ML estimates:

Formula & Space group & System & Method & Remark & Defect formation energy at mid-gap [eV] \\
\hline
Ca$_2$CdP$_2$ & Cmc2$_1$, #36 & phosphorus on the calcium site, at the defect's most favorable μ limit & ML-r²SCAN+rVV10 with HSE06 band edges & further charges may be stable & 2.26 \\
ordered In$_{0.5}$Al$_{0.5}$N & I$\bar{4}$2d, #122 & nitrogen on the indium site, at the defect's most favorable μ limit & ML-r²SCAN with HSE06 band edges & further charges may be stable & 6.51 \\